Sc<sub>2</sub>PdAl<sub>2</sub> (100) (space group Immm, #71) | ML-r²SCAN | E<sub>vac</sub> − E<sub>F</sub> 3.3 eV
Zr2Mn (space group P-31m), (10-10) surface | ML-r²SCAN | E<sub>vac</sub> − E<sub>F</sub> 3.4 eV
P2/c MgWO4(110) on Pnma CaZrO3(010) | ML-r2SCAN+rVV10 (remark: this method failed a lab check) | work of separation W<sub>sep</sub> 1.5 J m-2
VPdCuP<sub>2</sub> (space group P2<sub>1</sub>/m, #11) | ML-r2SCAN+rVV10 | bulk modulus K 149 GPa
non-crystalline silicon gallium oxynitride (Si<sub>0.79</sub>Ga<sub>0.21</sub>O<sub>1.523</sub>N<sub>0.248</sub>) | ML-r2SCAN+rVV10 (remark: a learned potential made the glass) | gravimetric density 2.8 g/cm3
MgMoSi<sub>4</sub> (space group Pbam, #55) | ML-r²SCAN | shear modulus 82 GPa
RuPd<sub>3</sub> (102) (space group P4/mmm, #123) | ML-r²SCAN | E<sub>vac</sub> − E<sub>F</sub> 5.0 eV
cubic CuCl(110) grown on rhombohedral ZnPtF<sub>6</sub>(01-12) | ML-r2SCAN+rVV10 with HSE06 band edges | valence band offset ΔE<sub>v</sub> (positive if lower in the substrate) 2.8 eV
ruthenium (Ru) (space group P6<sub>3</sub>/mmc, #194), isolated Si solute atom | ML-r²SCAN | enthalpy of dissolution of the solute from its elemental form -0.5 eV
SrNi<sub>3</sub>In<sub>3</sub> (space group P-3m1, #164) | ML-r²SCAN (remark: without LO-TO splitting) | maximum zone-center phonon frequency (no LO-TO splitting) 218 cm^-1
Al<sub>9</sub>VO<sub>16</sub> (space group P-4, #81) | ML-r²SCAN | estimated E<sub>g</sub> 2.2 eV
non-crystalline yttrium silicon oxynitride (Y<sub>0.9</sub>Si<sub>0.1</sub>O<sub>0.743</sub>N<sub>0.538</sub>) | ML-r2SCAN+rVV10 (remark: a learned potential made the glass) | formation energy relative to the pure elements -2.8 eV/atom
Ag<sub>8</sub>Cd<sub>16</sub>Al<sub>7</sub>AsSe<sub>32</sub> (100) (space group Cm, #8) | ML-r²SCAN | surface energy γ 0.4 J m-2
non-crystalline B<sub>0.61</sub>Al<sub>0.18</sub>Mg<sub>0.14</sub>Si<sub>0.07</sub>O<sub>1.47</sub> | ML-r2SCAN with HSE06's shift (remark: a learned potential made the glass; this method failed a lab check) | estimated Tauc gap 7.1 eV
Ta12V6Ni3Mo5W10 (space group Immm) | ML-r²SCAN | estimated E<sub>g</sub> 0.0 eV
C<sub>8</sub>H<sub>9</sub>N<sub>3</sub>O<sub>3</sub> (space group P2<sub>1</sub>, #4) | ML-r2SCAN+rVV10 | effective mass (holes) 8 m₀
ordered Mg<sub>0.5</sub>Cd<sub>0.5</sub>GeO<sub>3</sub> (space group C2/c, #15), calculated at 300 K | ML-r2SCAN+U | monoisotopic lattice thermal conductivity 5 W/m-K
ordered Sr<sub>0.5</sub>Ca<sub>0.5</sub>O (110) (space group I-42d, #122) | ML-r²SCAN | IP 3.6 eV
non-crystalline Ge<sub>0.42</sub>As<sub>0.34</sub>Se<sub>0.24</sub> | ML-r2SCAN+rVV10 (remark: a learned potential made the glass) | elastic modulus 40 GPa
Ba<sub>2</sub>CdP<sub>2</sub> (space group Cmc2<sub>1</sub>, #36) | ML-r2SCAN+rVV10 | formation energy per atom -1.1 eV/atom
amorphous Hf67Al23Zr10 oxide | ML-r2SCAN+rVV10 (remark: a learned potential made the glass) | elastic modulus 152 GPa
Mg<sub>30</sub>Pt<sub>17</sub>Zn<sub>2</sub> (space group P-4m2, #115) | ML-r²SCAN | shear modulus 36 GPa
non-crystalline Si<sub>0.66</sub>Y<sub>0.17</sub>Al<sub>0.17</sub>O<sub>1.83</sub> | ML-r²SCAN (remark: a learned potential made the glass) | estimated band gap including tail states 4.7 eV
amorphous SiO<sub>2</sub>/HfO<sub>2</sub> with a mixed-oxide dipole layer (75% Tl, 25% Ga) | ML-r²SCAN (remark: a learned potential made the glass; this method failed a lab check; the HfO2 is largely crystalline) | threshold voltage shift ΔV<sub>th</sub> -1.04 V
K<sub>3</sub>Cu<sub>3</sub>SbAs<sub>2</sub> (space group Immm, #71) | ML-PBEsol | resistivity ρ at 300 K 32 μΩ-cm
Rb<sub>4</sub>AuOI (space group Cmcm, #63) | ML-r2SCAN and r2SCAN+rVV10 | static dielectric constant κ 9
hexagonal MoP(10-11) on top of rhombohedral AlF<sub>3</sub>(0001) | ML-r2SCAN+rVV10 with HSE06 band edges (remark: this method failed a lab check) | electron injection barrier 3.4 eV
Cu<sub>4</sub>GeO<sub>6</sub> (space group Aea2, #41) | ML-r2SCAN+U | effective mass (holes) 4 m₀
Mg<sub>4</sub>GaSn (001) (space group P4/mmm, #123) | an ML model of the study of adsorption in HSE06 (starting from r2SCAN's structures) | HSE06 adsorption energy of CO -0.4 eV
Ba<sub>3</sub>V<sub>2</sub>Se<sub>8</sub> (space group P2<sub>1</sub>/c, #14) | ML-r2SCAN+rVV10 | effective mass (holes) 1.1 m₀
Ti with Zr in solid solution (700 K) | ML-r²SCAN | free energy of grain boundary segregation -0.2 eV
SbGa<sub>3</sub>Al (space group I4mm, #107) | ML-r2SCAN+rVV10, from the Fermi surface | average unscreened plasma frequency 6.8 eV